A fitted model's guesses for materials that may not exist (not simulated directly)

When a neutral Zr vacancy defect (VZr) in ZrPt₄Sn [F4̄3m, #216] (Zr-rich limit) is calculated with ML-r2SCAN, the E_f is 2.31 eV. We ran ML-HSE06 + spin-orbit coupling on the MgTe–InAlSb (In content 81.25%) heterointerface, (001) orientation, at the in-plane lattice constant of InSb (remark: this method failed a lab check) and found that its hole barrier from MgTe into In₀.₈₁₂₅Al₀.₁₈₇₅Sb is -1.39 eV. When migration of the Cd interstitial in Pb₂CdS₃ [Pnma, #62] (ion charge: 2, path: the easiest) is calculated with ML-r2SCAN on a learned potential's paths, the activation barrier for hopping is 0.44 eV. When Se vacancy in Zn4SeS3 [R3m] (in the growth that favours it most) is calculated with ML-r2SCAN with HSE06 band edges (remark: further charges may be stable), the formation energy with the Fermi level at midgap is 1.64 eV. When the VTe₂/single-layer HfSe₂ junction is calculated with ML-r2SCAN+rVV10, the energy per unit area to separate the interface into unrelaxed slabs is 0.27 J/m². When trigonal CaMg₂Sb₂(101̄1) grown on hexagonal Ru₂B₃(101̄2) is calculated with ML-r2SCAN+rVV10 (remark: this method failed a lab check), the ideal work of separation is 1.82 J/m². We ran ML-r2SCAN on Ti₄AsSe₅ [C2/m, #12] and found that its bulk resistivity at room temperature is 107 μΩ·cm. We ran ML-r2SCAN with HSE06's shift on a-Ta₀.₉₈Sn₀.₀₂O₂.₄₉ (remark: a learned potential made the glass; this method failed a lab check) and found that its predicted E_g (Tauc) is 4.64 eV. When CuNb2F12 [P-1] is calculated with ML-r2SCAN+rVV10 (remark: without LO-TO splitting), the ω_max(Γ) is 737 cm-1. When Li₃TaCr₃F₁₄ [C2, #5] is calculated with ML-r2SCAN+U, the effective mass of holes is 28.5 m0. We ran an ML model of a learned potential on a-Si₀.₇₅Sr₀.₁₄Ta₀.₁₁OxNy (N/(N+O) = 0.07) and found that its density ρ is 3.22 g/cm³. We ran ML-r2SCAN+rVV10 and HSE06 on Cu(NF₄)₂ [C2/m, #12] and found that its static dielectric constant κ is 4.34. When the In₀.₁₂₅Ga₀.₈₇₅As₀.₈₁₂₅P₀.₁₈₇₅–Al₀.₀₆₂₅Ga₀.₉₃₇₅As₀.₈₁₂₅P₀.₁₈₇₅ heterointerface, (001) orientation, at the in-plane lattice constant of In₀.₁₂₅Ga₀.₈₇₅As is calculated with ML-HSE06 + spin-orbit coupling (remark: this method failed a lab check), the electron barrier from In₀.₁₂₅Ga₀.₈₇₅As₀.₈₁₂₅P₀.₁₈₇₅ into Al₀.₀₆₂₅Ga₀.₉₃₇₅As₀.₈₁₂₅P₀.₁₈₇₅ is 0.16 eV. We ran ML-r2SCAN+U on LaCrO₄ [I4₁/a, #88] and found that its modulus of elasticity in shear is 45.0 GPa. When the (211) surface plane of Ba₄Bi₃ [I4̄3d, #220] is calculated with ML-r2SCAN, the r²SCAN ΔE_ads(F) is -2.14 eV. When antiperovskite Ce₃AlC is calculated with ML-r2SCAN, quasi-harmonic to first order, the direction-averaged linear expansion coefficient α_L(300 K) computed with the r2SCAN functional is 8.4 ppm/°C.